Learned estimates of DFT results for materials that may not exist.

Calculations on amorphous Al2O3 on SiGe with ML-r2SCAN with hybrid band edges (remark: a learned potential made the glass; this method failed a lab check) yield an electron barrier of 2.07 eV. Calculations on Co on β-Ga2O3(-201) with ML-r²SCAN yield an interface energy of 2.45 J/m². Calculations on amorphous Al73Nb27 oxide with ML-r2SCAN+rVV10 (remark: a learned potential made the glass) yield a formation energy of -3.10 eV/atom. Calculations on amorphous Y48Sb34Mg18 oxynitride with 17% N with an ML model of a learned potential yield a density of 4.89 g/cm³. With ML-r2SCAN+rVV10 with HSE06 band edges, we obtain for Fm-3m Na2Se(111) on C2/m Sc2Si2O7(010) a valence offset (film less substrate) of 2.14 eV. With ML-r2SCAN+U, we obtain for Al2O25Ti9Zn4 (No. 11) a bulk modulus of 174 GPa. Calculations on LiS6UV (No. 2) with ML-r²SCAN yield a hole mass of 2.76 m_e. Calculations on single-layer ZrS2 supported on PtTe with ML-r2SCAN+rVV10 yield a unrelaxed work of separation of 0.29 J/m². Calculations on non-crystalline 67.4SrO–25.7SiO2–7Y2O3 (mol%) with ML-r²SCAN (remark: a learned potential made the glass) yield a formation energy of -3.20 eV/atom. With ML-r²SCAN, we obtain for Y2IrNi3 (Cm) a bulk modulus of 139 GPa. With ML-r²SCAN, we obtain for Hf2NbRu3 (No. 140) a bulk modulus of 218 GPa. Calculations on CoTc2TiV2 (No. 51) with ML-r2SCAN, quasi-harmonic to first order yield a mean linear thermal expansion at 300 K by r2SCAN of 6.8 10⁻⁶/K. With ML-r2SCAN+rVV10, we obtain for bilayer Tl2S3 (remark: this method failed a lab check) a work of separation of 0.366 J/m². With ML-r²SCAN, we obtain for Pt4Sn (I4/m) a plasma energy in r2SCAN of 5.12 eV. With ML-HSE, we obtain for a N_i center in GaH2N12Sr4Ta3 (No. 38) (remark: further charges may be stable) a transition level above valence band (+1/0) of 0.98 eV. Calculations on non-crystalline Si0.84La0.16O1.303N0.411 with ML-r²SCAN (remark: a learned potential made the glass) yield an estimated gap with tail states of 3.48 eV.